Machine-learning estimates, not calculations

| formula | theory | remark | work of separation [J/m²] |
|---|---|---|---|
| film of tetragonal CdSnP2(110) on cubic ZnSe(110) | ML-estimated r2SCAN+rVV10 | - | 1.29 |
| film of B2 TbZn(110) on face-centered cubic Pt(100) | ML-estimated r2SCAN+rVV10 | - | 4.81 |
| film of tetragonal TiH2(112) on trigonal SrMg2As2(0001) | ML-estimated r2SCAN+rVV10 | this method failed a lab check: work of separation | 1.2 |
| Fd-3m SrPd2(100) on Fm-3m HoN(100) | ML-estimated r2SCAN+rVV10 | this method failed a lab check: work of separation | 1.48 |